Q: What does ML-r2SCAN give for Cu and Si on each other's sites in Co5Cu4Si4 [I4/m] (charge: 0)?
A: The swap energy ΔE_swap for two nearby atoms is 0.90 eV.

Q: What does ML-PBEsol give for Au3Pt3Ag4O12 [#38]?
A: The bulk resistivity at room temperature is 55 uOhm cm.

Task: estimate the ML-r2SCAN result for SnZnP4O12 [#15] (temp. 300 K).
Answer: κL (isotopically pure) 0.89 W/m-K

Q: What does ML-r2SCAN+rVV10 with HSE06 band edges give for rhodium(001) on a calcium zirconate (001) substrate?
A: The barrier height ΦBn is 2.27 eV.

Q: What does ML-r2SCAN give for CClF3 [P21/c]?
A: The ε∞ (r2SCAN) is 2.03.

Task: estimate the ML-r2SCAN result for the largely disordered PtSc–a-ZrO2 interface, with 2 interfacial O atoms per nm² (remark: a learned potential made the glass).
Answer: work per unit area to separate the interface without relaxation 4.49 J/m²

Q: What does ML-r2SCAN give for AgAs3O8 [#6]?
A: The hole effective mass mp* is 4.8 mₑ.

Q: What does ML-r2SCAN+rVV10 give for a film of ScPdSb(110) [F-43m] on cesium fluoride (110) [Fm-3m] (remark: this method failed a lab check)?
A: The W_sep is 0.96 J/m².

Q: What does ML-r2SCAN give for Mg2BaRb2O4 [#12]?
A: The estimated band gap is 3.06 eV.

Q: What does ML-r2SCAN+rVV10 with HSE06 band edges give for the silver(110)/monolayer α-In2Se3 (octahedral indium down) junction (remark: this method failed a lab check)?
A: The barrier height ΦBn is -0.57 eV.

Task: estimate the ML-r2SCAN with HSE06 band edges result for the Sr_Bi defect in Mn4Bi2O17 [#2] (growth conditions giving the lowest defect formation energy) (remark: further charges may be stable).
Answer: ΔHf (EF = E_VBM + Eg/2) 1.56 eV

Task: estimate the ML-r2SCAN+rVV10 result for Ba2InSe4 [P21/m].
Answer: plasma frequency 3.08 eV

Q: What does an ML model of the study of adsorption in HSE06+D4 (starting from r2SCAN's structures) give for the MnZnLa2O6 (10-14) surface [#148]?
A: The H adsorption energy (HSE06+D4) is -1.88 eV.

Task: estimate the ML-r2SCAN result for Cu3Co6Np2Ge3S15 [#107].
Answer: estimated band gap 0.06 eV

Task: estimate the ML-r2SCAN result for (In,Be)Ox-inserted amorphous SiO2/HfO2 (inserted cations: 75% In, 25% Be) (remark: a learned potential made the glass; this method failed a lab check; the HfO2 is largely crystalline).
Answer: gate threshold voltage shift -0.110 V

Task: estimate the ML-HSE06 result for In6Sm3CsS14 [#176] (remark: 4f levels left out).
Answer: estimated band gap 2.78 eV

Task: estimate the ML-r2SCAN result for NbVB2Mo [R3m].
Answer: plasma frequency 3.88 eV

Task: estimate the ML-r2SCAN+rVV10 with HSE06 band edges result for the zinc(0001)/monolayer bismuth telluride junction (remark: this method failed a lab check).
Answer: barrier height ΦBn -0.67 eV

Q: What does ML-r2SCAN give for PtCr5V6 [#71]?
A: The shear modulus μ is 80 GPa.

Task: estimate the ML-r2SCAN result for Lu on Cd2SeTe(110).
Answer: interfacial energy -2.40 J/m²

Q: What does ML-r2SCAN give for the (010) surface of Li5NAt2 [Immm] (from the bulk band edges)?
A: The ionisation energy is 4.61 eV.

Q: What does ML-r2SCAN+rVV10 give for InNaI2 [#12]?
A: The estimated band gap is 2.17 eV.

Q: What does ML-r2SCAN+rVV10 give for a film of neodymium(III) sulfide (101) [Pnma] on lanthanum borate (011) [Pnma], coincidence cell 2 (remark: this method failed a lab check)?
A: The W_sep is 1.09 J/m².

Q: What does ML-r2SCAN give for Be4Hf3C5 [#166]?
A: The bulk resistivity at room temperature is 15.6 uOhm cm.

Task: estimate the ML-r2SCAN+rVV10 result for the TiSr2Te4 (001) surface [#55].
Answer: ionisation energy 4.77 eV

Q: What does ML-r2SCAN give for amorphous Sr39Zn32La29 oxide (remark: a learned potential made the glass)?
A: The zero-frequency dielectric constant is 16.9.

Q: What does ML-r2SCAN give for the crystalline HfMoC2–a-HfO2 interface, with 2 interfacial O atoms per nm² (remark: a learned potential made the glass; this method failed a lab check)?
A: The effective gate work function φm,eff is 4.22 eV.

Q: What does ML-r2SCAN with HSE06 band edges give for the Se_O defect in V2O11Se2 [#15] (remark: further charges may be stable)?
A: The (0/-1) defect level above the top of the valence band is 3.03 eV.

Q: What does ML-r2SCAN+rVV10 give for melt-quenched amorphous Ta–Si–Al–O (19.91 at.% Ta, 9.35 at.% Si, 0.9 at.% Al and 69.83 at.% O) (remark: a learned potential made the glass)?
A: The density is 5.76 g/cc.

Q: What does ML-r2SCAN+rVV10 give for I27H18Br2 [C2]?
A: The shear modulus μ is 3.85 GPa.

Task: estimate the ML-r2SCAN on a learned potential's paths result for aluminum vacancy migration in Pt8Al8Mn4Y3 [#8] (path: the easiest).
Answer: Em 1.35 eV

Task: estimate the ML-DD-RSH-CAM result for the Mg_Li defect in Li8N2Te [#109] (remark: further charges may be stable).
Answer: (+1/0) defect level above the top of the valence band 3.46 eV